{"compound": "K5Na5Ag2F12", "space_group": "C2/m", "method": "ML-GW (G₀W₀@HSE06)", "estimated E_gap [eV]": 7.13}
{"compound": "FeZnAsO", "space_group": "Cmcm", "method": "ML-HSE06", "estimated E_gap [eV]": 0.00}
{"compound": "Na₂CuAsS₄", "space_group": "R3m", "method": "an ML model of an optimally tuned hybrid with spin-orbit coupling", "estimated E_gap [eV]": 2.54}
{"compound": "Nb₃GeNi", "space_group": "Cmcm", "method": "ML-HSE06", "estimated E_gap [eV]": 0.00}
{"compound": "Ag16In15VTe24Se8", "space_group": "P1", "method": "ML-HSE06", "estimated E_gap [eV]": 0.93}
{"compound": "RbLaCl₃", "space_group": "P6₃/mmc", "method": "ML-HSEsol", "estimated E_gap [eV]": 0.19}
{"compound": "BaIn₂P₂", "space_group": "Pmmm", "method": "ML-HSE06", "estimated E_gap [eV]": 0.87}
{"compound": "Li2Sn3O7", "space_group": "R3", "method": "ML-HSE06", "estimated E_gap [eV]": 3.89}
{"compound": "WAlP2S", "space_group": "P-3m1", "method": "ML-HSE06", "estimated E_gap [eV]": 1.15}
{"compound": "BaSr₂Bi₃Te₃O₁₈", "space_group": "Cmmm", "method": "ML-HSE06", "estimated E_gap [eV]": 0.00}
{"compound": "ScTa3Ti7Al24Cr3Pd2", "space_group": "R3m", "method": "ML-HSE06", "estimated E_gap [eV]": 0.00}
{"compound": "BiNi₂BP₂O₁₀", "space_group": "P2₁/m", "method": "ML-HSE06", "estimated E_gap [eV]": 5.18}
{"compound": "Na₂P₃", "space_group": "Fmmm", "method": "ML-HSE06", "estimated E_gap [eV]": 0.94}
{"compound": "InAsO₄", "space_group": "Pnma", "method": "ML-HSE06", "estimated E_gap [eV]": 3.95}
{"compound": "Na14V2Po7PtO28", "space_group": "P21/c", "method": "ML-HSE06", "estimated E_gap [eV]": 3.41}
{"compound": "AlPOS₃", "space_group": "P4̄", "method": "ML-HSE06+D3", "estimated E_gap [eV]": 3.93}